Machine-learning estimates.

ML-DFT-r2SCAN gives the (011) surface of NaBaCaGeN3 (C2/m) a γ<sub>surf</sub> of 0.74 J m⁻².

ML-r²SCAN with HSE06 band edges predicts that O vacancy in MgZnO2 (P3m1) (in the growth that favours it most) (remark: further charges may be stable) has a formation energy with the Fermi level at midgap of 0.95 eV.

ML-HSEsol gives BiCsSbO<sub>4</sub>F (P2<sub>1</sub>3, #198) a predicted bandgap of 4.42 eV.

ML-DFT-HSE06 predicts that Zn-site Li in Zn<sub>2</sub>BaAs<sub>2</sub> (Pnma, #62) (remark: further charges may be stable) has an acceptor ionization energy (0/-) of 0.02 eV.